Crystal  Symmetry  System  Functional  Remark  Result
Sn(100) contact to 1L SnO  -  -  ML-r²SCAN+rVV10  -  ideal work of separation (unrelaxed) 0.4 J m-2
Mo(111) contact to 1L MoTe2  -  -  ML-r²SCAN+rVV10  -  ideal work of separation (unrelaxed) 1.7 J m-2
a-Al0.78Si0.13Pb0.09O1.52  -  -  ML-r²SCAN+rVV10  a learned potential made the glass  Young's modulus 119 GPa
Na2VO(P2O7)  P21/c  (100) face, from the bulk band edges  ML-DFT-HSE06  -  IP 7.6 eV